Machine-learning estimates, not calculations

I4/mmm VNi3(001) on I41/a SrMoO4(001) / ML-estimated r2SCAN+rVV10 (remark: this method failed a lab check: work of separation) / ideal work of separation (W_sep) 1.84 J/m²
P-421m BaTe3(100) on I4/mmm Ca4As2O(101) / ML-estimated r2SCAN+rVV10 / ideal work of separation (W_sep) 1.06 J/m²
P-3m1 CaCd2As2(0001) on Fm-3m Li2Te(111) / ML-estimated r2SCAN+rVV10 / ideal work of separation (W_sep) 0.87 J/m²
bcc V (111)/λ-NdBO3 (011) junction / ML-estimated r2SCAN+rVV10 (remark: this method failed a lab check: work of separation) / ideal work of separation (W_sep) 1.86 J/m²
cubic Sc3InN (110)/tetragonal TiH2 (112) junction / ML-estimated r2SCAN+rVV10 / ideal work of separation (W_sep) 2.32 J/m²
D8m V5Si3 (101)/tetragonal W2B (211) junction / ML-estimated r2SCAN+rVV10 / ideal work of separation (W_sep) 4.98 J/m²
orthorhombic RuB2 (100)/orthorhombic Mo2C (010) junction / ML-estimated r2SCAN+rVV10 / ideal work of separation (W_sep) 4.5 J/m²
Cmcm LaRh(111) on Im-3m Na(100) / ML-estimated r2SCAN+rVV10 / ideal work of separation (W_sep) 0.76 J/m²
fcc Rh (100)/cubic Nb3Ge (110) junction / ML-estimated r2SCAN+rVV10 / ideal work of separation (W_sep) 5.74 J/m²
hexagonal Pt2Ge (10-10)/rhombohedral RbTmS2 (0001) junction / ML-estimated r2SCAN+rVV10 (remark: this method failed a lab check: work of separation) / ideal work of separation (W_sep) 0.41 J/m²
fcc Au (110)/bcc Nb (111) junction / ML-estimated r2SCAN+rVV10 / ideal work of separation (W_sep) 4.16 J/m²
fcc Cu (100)/NaCl-type ThSe (100) junction / ML-estimated r2SCAN+rVV10 / ideal work of separation (W_sep) 1.72 J/m²
cubic NbO (110)/fcc Pd (111) junction / ML-estimated r2SCAN+rVV10 / ideal work of separation (W_sep) 2.9 J/m²
tetragonal TiGa3 (101)/B2 YAg (100) junction / ML-estimated r2SCAN+rVV10 / ideal work of separation (W_sep) 3.02 J/m²
Zr (0001) on a V-terminated A15-structured V3Si (001) substrate / ML-estimated r2SCAN+rVV10 (remark: this method has passed no lab check, and failed one on pairs that react) / separation work 3.96 J/m²
pyrite-type PdAs2 (110)/orthorhombic BaZnF4 (010) junction / ML-estimated r2SCAN+rVV10 (remark: this method failed a lab check: work of separation) / ideal work of separation (W_sep) 0.46 J/m²